Estimates, from a fitted model

compound | ML-estimated work function [electron volts]
NiGa6: 4.35
SnCBr3N2Cl5: 5.33
La2Co6Tc3As10: 4.63
Si2Ru: 4.96
YbMn: 3.00
NaFeAs0.95Sb0.05: 2.53
NdB2: 2.67
Sn0.196Ag0.784Cd0.96As [Pnma]: 4.60
TaCrS4: 5.27
TlBi0.46Sb0.54Te2: 4.76
Nb2SiS4: 4.78
CrS2: 5.07
Ti0.6Hf0.4Te2: 5.18
BaIn3AgSb3As: 3.89
BaCa3O: 2.78
CGd2: 2.78